Surrogate-model predictions

V3Sn (100) (Pm-3n)/V2GaC (0001) (P63/mmc) stack; ML-r²SCAN+rVV10; work of separation (WoS): 4.56 J/m^2
Os (0001)/KTaO3 (110); ML-r²SCAN+rVV10 (remark: this method failed a lab check: a work of adhesion's change between two substrates); interfacial cleavage energy: 1 J/m^2
HoMg (110) (Pm-3m)/RhSi (110) (P213) stack; ML-r²SCAN+rVV10; work of separation (WoS): 3.09 J/m^2
Ru (0001) (P63/mmc)/LaOF (100) (P4/nmm) stack; ML-r²SCAN+rVV10 (remark: this method failed a lab check: work of separation); work of separation (WoS): 0.88 J/m^2